Calculated results with some random noise added

According to approximate HSE, Oᵢ–Si_Hf in ferroelectric orthorhombic HfO₂ has a binding energy (positive if they attract) (Si_Hf(+1) + O_i(0) → Si_Hf–O_i(+1)) of 1.5 eV.